Values estimated by a neural network for known or invented materials (not simulated directly).

[ML-DFT-r2SCAN] trigonal PdPtCu2 (P-3m1): first (lowest) plasmon energy = 20.3 eV
[ML-DFT-r2SCAN] orthorhombic Ru4P3 (Pnma): DOS(E_F) = 0.378 per eV per atom
[ML-DFT-r2SCAN] rhombohedral In2CoSb2Ir (R3m): first (lowest) plasmon energy = 15.1 eV
[ML-r2SCAN+rVV10 shifted to the HSE06 gap] Cs2PdI3Br (Amm2): long-wavelength index of refraction = 1.92
[ML-DFT-r2SCAN] rhombohedral MgO6Ga8 (R-3): DOS(E_F) = 0.100 per eV per atom
[ML-DFT-r2SCAN] rhombohedral Ga2AlPb (R-3m): C44 = 17.4 GPa
[ML-DFT-r2SCAN] tetragonal GdY(PO4)2 (I-4m2): energetic preference for ferromagnetism over the lowest-lying alternative ordering = 0 meV per magnetic atom
[ML-r2SCAN+rVV10] a-Ti0.47Te0.43Zr0.1O2 (remark: a learned potential made the glass): ⟨CN_cation⟩ = 4.93